Surrogate-model predictions

Formula & Functional & Remark & Work of separation [J/m²] \\
\hline
tetragonal TaRu(111) with a tetragonal YSi$_2$(001) overlayer & ML-predicted r2SCAN+rVV10 & - & 4.5 \\
trigonal CaMg$_2$Sb$_2$(0001) with a tetragonal PaAs$_2$(001) overlayer & ML-predicted r2SCAN+rVV10 & this method failed a lab check: work of separation & 0.8 \\